compound, space group, functional, average electron effective mass [mₑ]
Bi₂CaS₆, P3̄1m, ML-DFT-r2SCAN, 0.4
K₃AgSe₂O₈, P3̄m1, ML-DFT-r2SCAN, 0.5